Approximate values: calculated results with some random noise added.

If you need the valence-band edge of AgInO<sub>2</sub> above that of MgO for R-3m AgInO2(01-12) on Fm-3m MgO(100), approximate r2SCAN+rVV10 with HSE06 band edges gives 1.22 eV.
At the approximate r2SCAN+rVV10 with HSE06 band edges level, the valence-band edge of LaAlO<sub>3</sub> above that of Cu<sub>2</sub>CdSnS<sub>4</sub> for Pm-3m LaAlO3(110) on I-42m Cu2CdSnS4(001) is about -2.5 eV.
The entry for Cu<sub>2</sub>SnS<sub>3</sub>(010) (Cc)/Si<sub>3</sub>N<sub>4</sub>(10-10) (P31c) records the approximate r2SCAN+rVV10 with HSE06 band edges valence-band edge of Cu<sub>2</sub>SnS<sub>3</sub> above that of Si<sub>3</sub>N<sub>4</sub> as 2.0 eV.
Here the valence-band edge of KI above that of CuAlS<sub>2</sub> for KI(100) (Fm-3m)/CuAlS<sub>2</sub>(103) (I-42d) is given by approximate r2SCAN+rVV10 with HSE06 band edges as about -1.7 eV.
As for TaRuSb(110) (F-43m)/Si(110) (Fd-3m), the valence-band edge of TaRuSb above that of Si with approximate r2SCAN+rVV10 with HSE06 band edges comes out at -0.16 eV.
Using approximate r2SCAN+rVV10 with HSE06 band edges, we find that the valence-band edge of LaOS above that of SiC for LaOS(110) (Cmce)/6H SiC(10-10) is 0.26 eV.
For a system consisting of Ge(110) (Fd-3m)/SrNb<sub>2</sub>O<sub>6</sub>(010) (P2<sub>1</sub>/c), the approximate r2SCAN+rVV10 with HSE06 band edges valence-band edge of Ge above that of SrNb<sub>2</sub>O<sub>6</sub> is 4.4 eV.
If approximate r2SCAN+rVV10 with HSE06 band edges is used for AgScO<sub>2</sub>(0001) (R-3m)/6H SiC(0001)B, the resulting valence-band edge of AgScO<sub>2</sub> above that of SiC is -1.7 eV.
Here the valence-band edge of LaAlO<sub>3</sub> above that of Cu<sub>2</sub>CdSnS<sub>4</sub> for Pm-3m LaAlO3(110) on I-42m Cu2CdSnS4(001) is given by approximate r2SCAN+rVV10 with HSE06 band edges as -2.74 eV.
Question: For RbLuSe<sub>2</sub>(0001) (R-3m)/SrO<sub>2</sub>(001) (I4/mmm), what is the valence-band edge of RbLuSe<sub>2</sub> above that of SrO<sub>2</sub> in approximate r2SCAN+rVV10 with HSE06 band edges? Answer: about 3.6 eV.
The short answer is that the approximate r2SCAN+rVV10 with HSE06 band edges valence-band edge of GeTe above that of BN for GeTe(110) (Fm-3m)/BN(110) (F-43m) is 3.4 eV.
Note on the orthorhombic Ag2BaSnSe4(001)/tetragonal TeO2(100) heterointerface: valence-band edge of Ag<sub>2</sub>BaSnSe<sub>4</sub> above that of TeO<sub>2</sub> with approximate r2SCAN+rVV10 with HSE06 band edges is about 2.91 eV.
Using approximate r2SCAN+rVV10 with HSE06 band edges, we find that the valence-band edge of InGaAs<sub>2</sub> above that of Bi<sub>2</sub>O<sub>2</sub>Se for InGaAs<sub>2</sub>(112) (P-4m2) [zincblende (110)]/Bi<sub>2</sub>O<sub>2</sub>Se(103) (I4/mmm) is about 1.00 eV.
For MgBe<sub>2</sub>N<sub>2</sub>(10-11) (P-3m1)/CuSbS<sub>2</sub>(001) (Pnma), the approximate r2SCAN+rVV10 with HSE06 band edges valence-band edge of MgBe<sub>2</sub>N<sub>2</sub> above that of CuSbS<sub>2</sub> is 0.9 eV.
